Crystal; Symmetry; Case; Method; Surface energy [J/m2]
TiSe3; P21/m; (100) surface; ML-r2SCAN+rVV10; 0.27